ML-HSE06 with spin-orbit coupling where it matters, over all directions gives Li4MnNb2WO12 in P2221 an electron band mass of 1.07 m_e.
ML-DFT-r2SCAN gives LiMgAlP2 in I-4 an electron band mass of 0.37 m_e.
ML-DFT-r2SCAN gives yttrium nickel gallium sulfide (Y3NiGaS7) in P63 an electron band mass of 6.0 m_e.
ML-r2SCAN+rVV10 gives Be4Te3Se in I-42m an electron band mass of 0.37 m_e.
ML-r2SCAN+rVV10 gives barium bismuth iodide (Ba3BiI3) in Pm-3m an electron band mass of 0.41 m_e.
ML-HSE06 with spin-orbit coupling where it matters, over all directions gives LuTi3Ga3Po3O18 in P-1 an electron band mass of 1.91 m_e.
ML-r2SCAN+rVV10 predicts that yttrium lutetium telluride (Y3LuTe6) in P21/m has an electron band mass of 0.58 m_e.
ML-r2SCAN+rVV10 predicts that Hf(CN2)2 in P21/c has an electron band mass of 1.37 m_e.
ML-DFT-r2SCAN predicts that Sr4CaFe2Se6S2 in P-4m2 has an electron band mass of 7.3 m_e.
ML-r2SCAN+rVV10 gives B18F12CuIN6S2 in P-1 an electron band mass of 2.27 m_e.
ML-DFT-r2SCAN gives cerium cobalt oxide (CeCo2O5) in Cmcm an electron band mass of 10.9 m_e.
ML-DFT-r2SCAN predicts that Rb2Ga2In2O7 in P-31m has an electron band mass of 0.31 m_e.
ML-r2SCAN+rVV10 gives C9H7AgN2 in P21 an electron band mass of 3.4 m_e.
ML-r2SCAN+rVV10 gives SrTcO4I in C2/m an electron band mass of 4.9 m_e.
ML-DFT-r2SCAN predicts that yttrium scandium mercury sulfide (Y2Sc6HgS13) in Fd-3m has an electron band mass of 0.36 m_e.
ML-r2SCAN+rVV10 gives rubidium potassium silver telluride (RbKAg4Te3) in C2/m an electron band mass of 0.171 m_e.
ML-DFT-r2SCAN predicts that Cd2ZnSe3 in Imm2 has an electron band mass of 0.106 m_e.
ML-r2SCAN+rVV10 gives Ge3H6ClN3O4 in Cmc21 an electron band mass of 0.49 m_e.
ML-r2SCAN+rVV10 predicts that Ac2BeI2Cl2F4 in P-1 has an electron band mass of 1.08 m_e.
ML-DFT-r2SCAN gives Y2MnO2Se2 in P21/c an electron band mass of 2.74 m_e.
ML-DFT-r2SCAN gives NaAsGeO4 in P21/m an electron band mass of 1.11 m_e.
ML-r2SCAN+rVV10 predicts that GeSiS in R-3m has an electron band mass of 0.33 m_e.
ML-r2SCAN+rVV10 predicts that Cr2Se2S in Pna21 has an electron band mass of 1.56 m_e.
ML-r2SCAN+rVV10 gives K2Na2P2S6 in C2/m an electron band mass of 0.64 m_e.